Machine-learning estimates, not calculations

Within ML-predicted HSE06, a Ga–C defect pair (Ga_Al–C_O) in theta-Al2O3 is found to have a binding energy (positive if they attract) (C_O(0) + Ga_Al(0) → C_O–Ga_Al(0)) of 0.15 eV.

Within ML-predicted HSE06, a vacancy–Lu defect pair (v_Hf–Lu_Hf) in monoclinic HfO2 (P21/c) is found to have a binding energy (positive if they attract) (Fermi level at the host's own trapped hole's level) of 0.09 eV.

Mg on Si's site next to interstitial Na in α-quartz SiO2 (P3221) was studied in surrogate HSE06 (remark: shallow levels aren't counted), where its transition level above valence band (0/-1) equals 2.1 eV.

An O–Mn defect pair (O_i–Mn_Ga) in α-GaN was studied in surrogate HSE06, where its binding energy (positive if they attract) (between neutral defects) equals 0.94 eV.